Machine-learning estimates, not calculations

Crystal & Method & Remark & Work per unit area to separate the interface into two free surfaces [J m-2] \\
\hline
fcc Cu(110) grown on orthorhombic Ca$_2$Si(001) & surrogate r2SCAN+rVV10 & this method failed a lab check: work of separation & 1.94 \\
cubic Nb$_3$Ge(110) grown on tetragonal SrWO$_4$(112) & surrogate r2SCAN+rVV10 & this method failed a lab check: work of separation & 1.59 \\
cubic SrZrO$_3$(100) grown on rhombohedral KYS$_2$(10-14) & surrogate r2SCAN+rVV10 & - & 1.48 \\
hexagonal Ti(0001) grown on hexagonal Ti$_2$GaC(0001) & surrogate r2SCAN+rVV10 & - & 4.36 \\
C11b TaNi$_2$(110) grown on tetragonal FePd(101) & surrogate r2SCAN+rVV10 & - & 4.13 \\
t-HfO$_2$(001) grown on tetragonal Sr$_4$P$_2$O(001) & surrogate r2SCAN+rVV10 & - & 1.34 \\
cubic ScPd$_3$(110) grown on hexagonal Ti$_2$GaC(0001) & surrogate r2SCAN+rVV10 & - & 4.41 \\
face-centered cubic Pt(110) grown on orthorhombic Ca$_2$SnO$_4$(101) & surrogate r2SCAN+rVV10 & this method failed a lab check: work of separation & 1.73 \\
cubic HfC(100) grown on cubic HoTl(100) & surrogate r2SCAN+rVV10 & - & 2.44 \\
P42/m PdS(101) on F-43m GaN(110) & surrogate r2SCAN+rVV10 & - & 1.2 \\
hexagonal YGa$_2$(10-11) grown on tetragonal Sn(110) & surrogate r2SCAN+rVV10 & - & 1.48 \\
orthorhombic Cu$_3$Ge(100) grown on cubic NiAl(111) & surrogate r2SCAN+rVV10 & - & 3.07 \\